Machine-learning estimates, not calculations

{"formula": "SiGe, ordered as zinc blende (the real alloy is random)", "case": "substitutional Mg on the Si site as a nearest neighbour of Sn at a site normally held by Ge", "xc": "surrogate HSE06", "Fermi-level-dependent binding energy at the valence band's top [eV]": 0.32}
{"formula": "Si2N2O", "case": "Pt on interstitial sites [+1], orthorhombic", "xc": "estimated HSE06", "energy barrier for diffusion (excluding formation) [eV]": 0.68}
{"formula": "zinc-blende GaAs", "case": "Te occupying one As site immediately neighbouring the Mo-on-Ga substitution", "xc": "ML-predicted HSE06", "binding energy for Mo_Ga(-1) + Te_As(+1) → Mo_Ga–Te_As(0) [eV]": 0.68}
{"formula": "wurtzite GaN", "sg": "P63mc", "case": "La substituting for Ga next to a Ga_i interstitial", "xc": "ML-HSE06", "binding energy for E_F pinned at mid-gap [eV]": 0.96}
{"formula": "zinc-blende ZnSe", "sg": "F-43m", "case": "nearest-neighbour pair of interstitial K and Y on the Zn sublattice", "xc": "ML-predicted HSE06", "binding energy (positive if they attract) (Y_Zn(+1) + K_i(+1) → Y_Zn–K_i(+2)) [eV]": -0.3}
{"formula": "zinc-blende InP", "case": "Hf_In substitutional defect and N at an interstitial site side by side", "xc": "ML-predicted HSE06", "binding energy (positive if they attract) (Hf_In(+1) + N_i(-1) → Hf_In–N_i(0)) [eV]": 0.94}
{"formula": "tetragonal SrTiO3", "case": "selenium on the oxygen site beside a Ga_Sr substitution", "xc": "ML-HSE06", "remark": "shallow levels aren't counted", "location of ε(+5/+3) above the valence band edge [eV]": 0.92}
{"formula": "rock-salt MgO", "case": "single Li interstitial adjacent to F substituting for O", "xc": "surrogate HSE06", "binding energy (positive if they attract) (F_O(+1) + Li_i(+1) → F_O–Li_i(+2)) [eV]": -0.48}